Properties predicted by machine learning for known or invented materials (not simulated directly):

| Compound | Symmetry | Method | Vibrational free energy (50 K) [meV/atom] |
|---|---|---|---|
| BaGaFeO4 | C2 | ML-DFT-r2SCAN | 59.1 |